According to ML-r²SCAN with HSE06 band edges, Ge on N's site in Sc2(CN2)3 (R-3c) (remark: further charges may be stable) has an ε(0/+1) − Ev of 2.42 eV. At the ML-HSE06 level, Y_Cu in CuYBaTe3 (No. 63) (remark: further charges may be stable) shows an ε(0/+1) − Ev of 1.14 eV. At the ML-HSE06 level, K_Nb in Nb3LaKPO12 (No. 160) (remark: further charges may be stable) shows an ε(0/+1) − Ev of 1.14 eV. According to ML-HSE06, Be vacancy in LiAgBeAl2S5 (P21) (remark: further charges may be stable) has an ε(0/+1) − Ev of 0.44 eV. According to ML-HSE06, H_i in vanadium pentoxide (No. 63) (remark: further charges may be stable) has an ε(0/+1) − Ev of 2.64 eV. According to ML-r²SCAN with HSE06 band edges, S_i in Zn2TeS (No. 115) (remark: further charges may be stable) has an ε(0/+1) − Ev of 0.08 eV. According to ML-HSE06, Th_i in Th2K2Se5 (No. 64) (remark: further charges may be stable) has an ε(0/+1) − Ev of 1.78 eV. According to ML-DD-RSH-CAM, O_P in Ga8Sb4As3P (No. 115) (remark: further charges may be stable) has an ε(0/+1) − Ev of 0.35 eV. According to ML-HSE06, interstitial H in LaSe2 (P21/c) (remark: further charges may be stable) has an ε(0/+1) − Ev of 0.65 eV. At the ML-HSE06 level, Se_As in Bi2Ca6AsP (No. 14) (remark: further charges may be stable) shows an ε(0/+1) − Ev of 1.43 eV. According to ML-HSE06, Cl_O in PtZnBa3O6 (No. 167) (remark: further charges may be stable) has an ε(0/+1) − Ev of 2.20 eV. At the ML-HSE06 level, F_O in γ-tantalum oxynitride (remark: further charges may be stable) shows an ε(0/+1) − Ev of 3.43 eV. At the ML-r²SCAN with HSE06 band edges level, Ni_Mo in Mo3InLiO8 (No. 156) (remark: further charges may be stable) shows an ε(0/+1) − Ev of 0.94 eV. According to ML-r²SCAN+rVV10 with HSE06 band edges, P_Se in GeAsSe (No. 52) (remark: further charges may be stable) has an ε(0/+1) − Ev of 0.67 eV. According to ML-r²SCAN with HSE06 band edges, Mg_i in magnesium selenide (No. 225) (remark: further charges may be stable) has an ε(0/+1) − Ev of 2.64 eV. According to ML-HSE06, Y on Li's site in LiInSe2 (Pna21) (remark: further charges may be stable) has an ε(0/+1) − Ev of 2.31 eV. At the ML-DD-RSH-CAM level, Ge on N's site in P3N5 (C2/c) (remark: further charges may be stable) shows an ε(0/+1) − Ev of 1.86 eV. At the ML-r²SCAN+rVV10 with HSE06 band edges level, H_i in CdSbP (No. 5) (remark: further charges may be stable) shows an ε(0/+1) − Ev of 0.69 eV. According to ML-HSE06, V_O in C16H21NOTi (No. 2) (remark: further charges may be stable) has an ε(0/+1) − Ev of 1.28 eV. At the ML-r²SCAN with HSE06 band edges level, F_O in ZnMgO2 (No. 26) (remark: further charges may be stable) shows an ε(0/+1) − Ev of 3.79 eV. According to ML-HSE06, Nd_Zn in zinc silicon arsenide (No. 122) (remark: further charges may be stable; 4f levels left out) has an ε(0/+1) − Ev of 1.56 eV. At the ML-HSE06 level, As_i in AgAsO3 (No. 8) (remark: further charges may be stable) shows an ε(0/+1) − Ev of 1.79 eV. According to ML-r²SCAN with HSE06 band edges, Cl_S in gallium(III) sulfide (No. 44) (remark: further charges may be stable) has an ε(0/+1) − Ev of 1.91 eV. According to ML-HSE06, V_S in ferroelectric tin thiohypodiphosphate (remark: further charges may be stable) has an ε(0/+1) − Ev of 0.38 eV. According to ML-r²SCAN+rVV10 with HSE06 band edges, H_i in hafnium disulfide (No. 166) (remark: further charges may be stable) has an ε(0/+1) − Ev of 1.76 eV. At the ML-r²SCAN with HSE06 band edges level, Cl on O's site in Ge(SO3)2 (P21/c) (remark: further charges may be stable) shows an ε(0/+1) − Ev of 2.58 eV. At the ML-HSE06 level, V_Sb in Li2CsSb (No. 225) (remark: further charges may be stable) shows an ε(0/+1) − Ev of 1.50 eV. At the ML-r²SCAN with HSE06 band edges level, Cl_O in TaLaBa2O6 (No. 14) (remark: further charges may be stable) shows an ε(0/+1) − Ev of 4.87 eV. At the ML-HSE06 level, S_Zn in Zn5TeS4 (No. 160) (remark: further charges may be stable) shows an ε(0/+1) − Ev of 0.01 eV. At the ML-HSE06 level, La on Ca's site in Ca2Bi2Se5 (P-3m1) (remark: further charges may be stable) shows an ε(0/+1) − Ev of 1.43 eV. At the ML-HSE06 level, Hf on Bi's site in BiB3O6 (P21/c) (remark: further charges may be stable) shows an ε(0/+1) − Ev of 3.67 eV. At the ML-HSE06 level, S_N in aluminum nitride (No. 186) (remark: further charges may be stable) shows an ε(0/+1) − Ev of 5.35 eV.